A fitted model's guesses for possibly hypothetical materials (not simulated directly).

PtTiSF6 (C2221)
functional: ML-r²SCAN
hole effective mass m_h*: 5.0 m_e

GaAs₀.₈₇₅P₀.₁₂₅/AlAs₀.₉₃₇₅Sb₀.₀₆₂₅ interface (substrate: InP(110))
functional: ML-HSE06 + SOC
remark: this method failed a lab check
conduction-band edge of AlAs₀.₉₃₇₅Sb₀.₀₆₂₅ above that of GaAs₀.₈₇₅P₀.₁₂₅: 0.67 eV

Cu₃Ga₂VO₆ (P-1), neutral vacancy on the copper sublattice, Cu-rich conditions
functional: ML-r2SCAN+U
formation enthalpy: 0.55 eV

amorphous Zr₀.₇Sr₀.₃O₁.₂₄N₀.₃₁/GaN interface
functional: ML-r2SCAN with hybrid band edges
remark: a learned potential made the glass; this method failed a lab check
CBO (Zr₀.₇Sr₀.₃O₁.₂₄N₀.₃₁ relative to GaN): 1.42 eV

Sc₂Zr₁₀Ga₄C₇Br (P4mm)
functional: ML-r²SCAN
incompressibility: 135 GPa

KPaI₆ (R-3m)
functional: ML-r2SCAN+rVV10
remark: without LO-TO splitting
highest-frequency Γ mode without LO–TO splitting: 173 cm⁻¹

Mg16Zn16OTe31 (Cmm2), (010) surface
functional: ML-r²SCAN
surface energy: 0.33 J/m^2

Ti(0001) on AlF3(11−20) (rhombohedral trifluoride structure)
functional: ML-r2SCAN+rVV10 with HSE06 band edges
Schottky barrier to the conduction band: 3.15 eV

amorphous Re84Sr10Sc6 oxynitride with 37% N
functional: an ML model of a learned potential
mass density (ρ): 5.47 g/cm^3

In₀.₁₂₅Ga₀.₈₇₅As/GaAs₀.₁₈₇₅Sb₀.₈₁₂₅ interface (substrate: GaAs(110))
functional: ML-HSE06 + SOC
remark: this method failed a lab check
valence-band edge of In₀.₁₂₅Ga₀.₈₇₅As above that of GaAs₀.₁₈₇₅Sb₀.₈₁₂₅: -0.93 eV

film of C15 ZrW₂(110) on cubic SrS(100)
functional: ML-r2SCAN+rVV10 with HSE06 band edges
remark: this method failed a lab check
Schottky barrier to the conduction band: 0.39 eV

amorphous Te₀.₄₇Hf₀.₂₈Nb₀.₂₅O₂.₁₂
functional: ML-r2SCAN+rVV10
remark: a learned potential made the glass
energy of formation: -2.30 eV atom⁻¹

YZr₃Sc₁₄Co (Cmcm)
functional: ML-r²SCAN
shear modulus μ: 31.9 GPa

orthorhombic BeSiN₂(010) on top of tetragonal LuPO₄(100)
functional: ML-r2SCAN+rVV10 with HSE06 band edges
valence-band edge of BeSiN₂ above that of LuPO₄: 1.96 eV

TlMgICl₂ (P4/mmm)
functional: ML-r2SCAN+rVV10
predicted energy gap: 2.97 eV

amorphous Ga₀.₁₈Ge₀.₁₄Si₀.₆₈
functional: an ML model of a learned potential
mass density (ρ): 4.10 g/cm^3